Estimates, from a fitted model

ML-estimated thermal conductivity [W/(m K)]
CuCr1.89Sn0.11S4 = 2.16
CuSbOCl2 = 0.86
EuYO3 = 4.54
Sb2NbS4 = 1.63
NbCu3Se0.07S3.93 = 3.82
ZrNiV (F-43m) = 6.7
LaZr2As2 = 11.8
Sr4ErB3O10 = 1.56
Y0.23Fe0.69O = 4.28
Tm6CrFe2Sb3 = 1.58
RbHgPd2F7 = 1.42
holmium(III) selenide = 1.98
Tl3AgO2 = 1.12
BaInAgTe3 = 0.55
Re3As4 = 9.9
DyHo3In4Bi4Sb2 = 10.2
Rb9GaTc3F24 = 1.02
TmFeGe = 3.74
Cs2Sr(SeO4)2 = 1.04
Ce3SbO7 = 1.89
TlBSe2 = 0.92
ZnSnP0.27As1.73 = 2.49
K2BeCl4 = 1.30
Mo2Ni12P7 = 3.13
VCrWO7 = 3.03
LiY0.54Lu0.46F4 = 4.20
S0.6O0.4 (P3121) = 3.18
BaGa2GeLa0.6S5.4 (R3) = 0.75
CrSbPO7 = 5.4
Na9Ga3As2S12 = 1.07
InP0.87Sb0.13 = 11.4
Gd2Lu4TiGe4O19 = 2.36